Predictions of a model fitted to DFT for possibly hypothetical materials

formula, theory, remark, ρ [g/cc]
amorphous 36.4B₂O₃-31.8Ta₂O₅-13.6La₂O₃-18.2SiO₂ (mol%), ML-r2SCAN+rVV10, a learned potential made the glass, 5.21